Properties predicted by machine learning for possibly hypothetical materials (not calculations).

Formula & Symmetry & System & Functional & Remark & Result \\
\hline
monoclinic TlYCl6 & P2_1/c & - & ML-r²SCAN+rVV10 & - & distance to the next valence band 0.00 eV \\
tetragonal YSi2(001)/tetragonal K2HgO2(110) interface & - & - & ML-r²SCAN+rVV10 & - & interface dipole 2.0 eV \\
orthorhombic Al4S3 & Pnnm & - & ML-r²SCAN+rVV10 & - & widest phonon gap 16 cm-1 \\
cubic LaMg3Rh2 & Fd-3m & - & ML-r2SCAN & - & unscreened plasma energy of free electrons 2.7 eV \\
tetragonal EuVO4 & I4_1/amd & - & ML-r2SCAN & - & electron polaron binding 188 meV \\
monoclinic Na2BiPuSe4 & P2/m & - & ML-r²SCAN+rVV10 shifted to the HSE06 gap & - & efficiency of an ideal solar cell 0.5 μm thick by direct absorption 10 % \\
non-crystalline (Al2O3)0.84(Y2O3)0.16 & - & - & ML-r²SCAN+rVV10 & a learned potential made the glass & mean bond length 1.92 Å \\
triclinic Co2CuPO4 & P1 & H in an interstitial position (H_i), at the defect's most favorable μ limit & ML-r²SCAN with HSE06 band edges & further charges may be stable & formation energy with Fermi level at valence band top (charge 0) 1.8 eV \\
Co3Te2Mo2Se3F5 & P2/m & at 300 K & ML-r2SCAN & - & lattice thermal diffusivity 2.4 mm²/s \\
tetragonal Ho2Ni2In & P4/mbm & - & ML-r2SCAN & - & permittivity at 633 nm (ε1) -5 \\
rhombohedral Nd2SnGeBr6 & R3 & - & ML-HSE06 & 4f levels left out & estimated least direct gap with spin-orbit coupling 2.8 eV \\
rhombohedral RbLaS2(0001)/trigonal CaMg2N2(0001) heterojunction & - & - & ML-r²SCAN+rVV10 with HSE06 band edges & - & conduction offset (film less substrate) 0.9 eV \\